ML estimates for materials that may not exist (not calculations)

formula & method & result \\
\hline
C(111) (Fd-3m) deposited on BaTiO3(100) (P4mm) & ML-r2SCAN+rVV10 with HSE06 band edges & valence band step from BaTiO3 to C 1.52 eV \\
R-3m TlSbTe2(11-20) on Fd-3m Ge(100), fit 2 & ML-r2SCAN+rVV10 with HSE06 band edges & valence band step from Ge to TlSbTe2 -0.21 eV \\
ScVO4(101) (I4_1/amd) deposited on MgB9N(01-15) (R-3m) & ML-r2SCAN+rVV10 with HSE06 band edges & valence band step from MgB9N to ScVO4 -3.11 eV \\
InSe(0001) (R3m) deposited on ZnO(10-10) (P6_3mc) & ML-r2SCAN+rVV10 with HSE06 band edges & valence band step from ZnO to InSe 0.85 eV \\
Ge(100) (Fd-3m) deposited on MnSe(100) (Fm-3m) & ML-r2SCAN+rVV10 with HSE06 band edges & valence band step from MnSe to Ge 0.96 eV \\
SrHBr(001) (P4/nmm) deposited on YF3(010) (Pnma) & ML-r2SCAN+rVV10 with HSE06 band edges & valence band step from YF3 to SrHBr 4.07 eV \\
KZnF3(100) (Pm-3m) deposited on InAs(110) (F-43m) & ML-r2SCAN+rVV10 with HSE06 band edges & valence band step from InAs to KZnF3 -3.36 eV \\
Li2S(111) (Fm-3m) deposited on MgTi2O5(110) (Cmcm) & ML-r2SCAN+rVV10 with HSE06 band edges & valence band step from MgTi2O5 to Li2S 1.86 eV \\
BaPbO3(121) (Imma) deposited on AlAs(110) (F-43m) & ML-r2SCAN+rVV10 with HSE06 band edges & valence band step from AlAs to BaPbO3 -0.99 eV \\
SrS2(100) (I4/mcm) deposited on CuAlS2(101) (I-42d) & ML-r2SCAN+rVV10 with HSE06 band edges & valence band step from CuAlS2 to SrS2 0.44 eV \\
Zn2V2O7(021) (C2/m) deposited on CdSiAs2(101) (I-42d) & ML-r2SCAN+rVV10 with HSE06 band edges & valence band step from CdSiAs2 to Zn2V2O7 -2.98 eV \\
Cu2O(110) (Pn-3m) deposited on Na2S(111) (Fm-3m) & ML-r2SCAN+rVV10 with HSE06 band edges & valence band step from Na2S to Cu2O 1.50 eV \\